Machine-learning estimates, not calculations

| Formula | Symmetry | System | Theory | Remark | Result |
|---|---|---|---|---|---|
| alpha-SnO | P4/nmm | Li_Sn-V_Sn pair | ML-HSE06 | - | stabilization energy of the pair in Li_Sn(-1) + v_Sn(-2) + 2 h⁺ → Li_Sn–v_Sn(-1) 0.29 eV |
| bixbyite Y2O3 | - | vacant O site as a nearest neighbour of an extra Na atom between lattice sites | estimated HSE06 | - | binding energy for v_O(+1) + Na_i(+1) → v_O–Na_i(+2) -0.2 eV |
| α-quartz SiO2 | - | O on Si's site next to Sc on Si's site | ML-HSE06 | - | complex binding energy, O_Si(+1) + Sc_Si(-1) → O_Si–Sc_Si(0) 2.1 eV |
| Sc2O3 | Ia-3 | diffusing C interstitials carrying total charge 0, bixbyite | ML-HSE06 | - | migration barrier 2.4 eV |
| zinc-blende GaAs | F-43m | 1NN complex of Y at a site normally held by Ga with the O_As substitutional defect | surrogate HSE06 | - | pair binding energy at total charge +1 0.97 eV |
| silicon | - | C_i-Fe_i complex | ML-predicted HSE06 | - | binding energy at E_F = mid-gap 1.34 eV |
| zinc-blende ZnS | - | 1NN complex of B substituting for Zn with W substituting for Zn | surrogate HSE06 | - | binding energy for B_Zn(+1) + W_Zn(+2) → B_Zn–W_Zn(+3) -0.52 eV |
| m-HfO2 | - | Be replacing a Hf atom paired with Sr at a Hf site | estimated HSE06 | - | energy gain upon Be_Hf(0) + Sr_Hf(-2) → Be_Hf–Sr_Hf(-2) 1.88 eV |
| β-Ga2O3 | - | C_O-Y_Ga complex | ML-HSE06 | shallow levels aren't counted | thermodynamic charge transition level (+2/+1) from the valence band 2.43 eV |
| ZrSiO4 | - | interstitially diffusing Hf with charge +2, zircon-type | ML-predicted r2SCAN | - | long-range migration barrier 0.52 eV |
| HfZrO4 | Pc | O_i defect and the Mg_Hf substitutional defect side by side, an ordered alloy | ML-estimated HSE06 | - | energy lowering upon pairing, Mg_Hf(0) + O_i(0) → Mg_Hf–O_i(0) 1.7 eV |
| β-Si3N4 | - | P_N substitution next to substitutional Sr on the Si sublattice | ML-HSE06 | shallow levels aren't counted | +3/+2 charge-state transition energy above the VBM 1.01 eV |